We used a machine-learned model to estimate what the named method would give for every value below; these are not calculations or measurements. Some random noise has been added.

For Re on Sc's site next to Sb on O's site in cubic Sc2O3 (Ia-3), we find the surrogate hybrid DFT (HSE06) complex binding energy (positive if bound) for neutral pair from neutral constituents to be 1.2 eV.
Modelling Nb on B's site next to Si on N's site in h-BN (P63/mmc) with surrogate hybrid DFT (HSE06), one finds that the binding energy (positive if they attract) (between neutral defects) is 5.69 eV.
According to surrogate hybrid DFT (HSE06), the E$_{bind}$ (energy released on pairing) for neutral pair from neutral constituents for the complex formed by a gallium-on-zirconium substitution and a selenium-on-oxygen substitution in baddeleyite (zirconium oxide) equals 1.37 eV.
With the surrogate hybrid DFT (HSE06) functional, the association energy (isolated defects minus complex) for neutral pair from neutral constituents for an oxygen–cobalt defect pair (O_{N}–Co_{Al}) in aluminum nitride (AlN) works out to 1.2 eV.
Estimated pairing energy (neutral pair from neutral constituents, positive means attraction) for a niobium–oxygen defect pair (Nb_i–O_C) in 4H-SiC (P6_3mc) (surrogate hybrid DFT (HSE06)): 2.66 eV.
For the binding energy E_b (positive means attraction) for neutral defects for a complex of the S interstitial and Sn substituting for Ge (S(i)–Sn(Ge)) in rutile GeO2, the surrogate hybrid DFT (HSE06) value is 0.36 eV.
Property: E$_{bind}$ for neutral pair from neutral constituents (energy released on pairing); system: a Cr-on-Sc substitution paired with an interstitial F atom (Cr$_{\mathrm{Sc}}$–F$_{\mathrm{i}}$) in cubic scandium oxide (Ia$\bar{3}$, No. 206); surrogate hybrid DFT (HSE06) value: 1.54 eV.
Surrogate hybrid DFT (HSE06) | the complex formed by Cu in an interstitial position and Ti in an interstitial position (Cu_i–Ti_i) in ZrSiO4 (I41/amd, no. 141) | complex binding energy (> 0 is attractive) for neutral defects | -0.3 eV
For reference, the surrogate hybrid DFT (HSE06) pair binding energy for neutral pair from neutral constituents (isolated defects minus complex) for the complex formed by an arsenic-on-oxygen substitution and a bismuth-on-oxygen substitution in zircon (ZrSiO₄) is about 1.9 eV.
For V<sub>Cd</sub>–O<sub>i</sub> in zinc-blende cadmium(II) telluride, we find the surrogate hybrid DFT (HSE06) binding energy E<sub>b</sub> for neutral pair from neutral constituents (positive if bound) to be 0.22 eV.
